Estimates for ideal, clean interfaces

Crystal	Theory	Remark	W_sep [J/m^2]
CaCd₂As₂ (101̄1)/CaMg₂As₂ (101̄1) interface	surrogate r²SCAN+rVV10	-	1.31
Au (100)/Mo₂C (111) interface	surrogate r²SCAN+rVV10	-	3.17
Cmcm SnSe(010) on I4/mmm Na2HgO2(001)	surrogate r²SCAN+rVV10	-	0.33
Bi₂Ru₂O₇ (100)/Gd₃NbO₇ (010) interface	surrogate r²SCAN+rVV10	this method failed a lab check: work of separation	1.79
LaMg₂ (111)/AgScO₂ (0001) interface	surrogate r²SCAN+rVV10	this method failed a lab check: work of separation	3.6
Pt₂Ge₃ (001)/HoRh (100) interface	surrogate r²SCAN+rVV10	-	3.6
interface between Os (0001) and β-NaFeO2-type LiGaO₂ (010)	surrogate r²SCAN+rVV10	this method failed a lab check: a work of adhesion's change between two substrates	1.61
Cmce CoGe2(110) on P63/mmc Mg(10-10)	surrogate r²SCAN+rVV10	-	1.97
Hf₃Si₂ (110)/Mo₃Te₄ (011̄2) interface	surrogate r²SCAN+rVV10	-	2.33
ZrMo₂ (100)/SiO₂ (001) (I4̄2d) interface	surrogate r²SCAN+rVV10	this method failed a lab check: work of separation	2.9
I-43d Cu15Si4(100) on Fm-3m YSb(100)	surrogate r²SCAN+rVV10	-	1.68
Mg₃BN₃ (101̄0)/TeO₂ (110) interface	surrogate r²SCAN+rVV10	-	1.47
Bi₂O₂Se (101)/Zn₂SnO₄ (001) [spinel (100)] interface	surrogate r²SCAN+rVV10	-	1.09
Ru₅Si₃ (010)/TaB₂ (0001) interface	surrogate r²SCAN+rVV10	-	5.25
Co₂MnSi (110)/bcc W (110) interface	surrogate r²SCAN+rVV10	-	5.17
AlP (110)/MgF₂ (110) interface	surrogate r²SCAN+rVV10	-	1
interface between Cu₃Au (111) and rock salt-type NbN (110)	surrogate r²SCAN+rVV10	this method has passed no lab check, and failed one on pairs that react	2.85
Pnma HfSi(001) on F-43m SiGe(110)	surrogate r²SCAN+rVV10	this method failed a lab check: work of separation	2.12
Zr₅Te₄ (100)/KH (110) interface	surrogate r²SCAN+rVV10	this method failed a lab check: work of separation	0.66
Nb₅Te₄ (100)/FeNi₃ (100) interface	surrogate r²SCAN+rVV10	-	1.42
Sn (110)/Rh₂S₃ (010) interface	surrogate r²SCAN+rVV10	this method failed a lab check: work of separation	1.55
interface between Y (0001) and Fe2P-type Pd₂Si (112̄1)	surrogate r²SCAN+rVV10	this method has passed no lab check, and failed one on pairs that react	3.29
R32 Ni3Se2(01-12) on F-43m AlSb(110)	surrogate r²SCAN+rVV10	this method failed a lab check: work of separation	1.31
Ni (110)/Ni₃Si (100) interface	surrogate r²SCAN+rVV10	-	4.72